Surrogate-model predictions

We ran ML-r²SCAN+rVV10 on the Cr₃C₂(100)/Ca₃WO₆(101̄) interface (remark: this method failed a lab check: work of separation) and found that its work per unit area to separate the interface into two free surfaces is 2.04 J/m².
We ran ML-r²SCAN+rVV10 on the AlTaO₄(010)/Te₂SO₇(010) interface and found that its work per unit area to separate the interface into two free surfaces is 0.3 J/m².
When the Hf₅Si₃(0001)/PbI₂(0001) interface is calculated with ML-r²SCAN+rVV10 (remark: this method failed a lab check: work of separation), the work per unit area to separate the interface into two free surfaces is 1.53 J/m².
We ran ML-r²SCAN+rVV10 on the Y₂C(101̄4)/DyH₂(110) interface and found that its work per unit area to separate the interface into two free surfaces is 1.59 J/m².
We ran ML-r²SCAN+rVV10 on the Ir₄Si₅(001)/TaB₂(101̄1) interface and found that its work per unit area to separate the interface into two free surfaces is 2.84 J/m².
When Fm-3m DyH2(111) on P213 CoSi(111) is calculated with ML-r²SCAN+rVV10, the work per unit area to separate the interface into two free surfaces is 3.1 J/m².
When Pnma SrRuO3(010) on P-3m1 TiTe2(0001) is calculated with ML-r²SCAN+rVV10, the work per unit area to separate the interface into two free surfaces is 0.77 J/m².
When Fm-3m KCl(100) on I-42d SiO2(001) is calculated with ML-r²SCAN+rVV10, the work per unit area to separate the interface into two free surfaces is 0.68 J/m².
When the PdCoO₂(0001)/Sc₂C(0001) interface is calculated with ML-r²SCAN+rVV10, the work per unit area to separate the interface into two free surfaces is 6.45 J/m².
When the NiAl(110)/Li₂S(110) interface is calculated with ML-r²SCAN+rVV10 (remark: this method failed a lab check: work of separation), the work per unit area to separate the interface into two free surfaces is 0.88 J/m².
We ran ML-r²SCAN+rVV10 on the W₂B(101)/YIr₂(110) interface and found that its work per unit area to separate the interface into two free surfaces is 6.12 J/m².
When the PtIn₂(111)/Ti₄O₅(101) interface is calculated with ML-r²SCAN+rVV10, the work per unit area to separate the interface into two free surfaces is 2.52 J/m².
We ran ML-r²SCAN+rVV10 on the tetragonal MoO₂(101)/Be(101̄0) interface and found that its work per unit area to separate the interface into two free surfaces is 2.76 J/m².
We ran ML-r²SCAN+rVV10 on the Au(100)/ZnSnP₂(100) interface (remark: this method failed a lab check: work of separation) and found that its work per unit area to separate the interface into two free surfaces is 1.47 J/m².
When the Ta₃B₂(111)/Nb₃Si₂(100) interface is calculated with ML-r²SCAN+rVV10, the work per unit area to separate the interface into two free surfaces is 4.72 J/m².
We ran ML-r²SCAN+rVV10 on the Si₂CN₄(100)/K₂SnCl₆(100) interface and found that its work per unit area to separate the interface into two free surfaces is 0.41 J/m².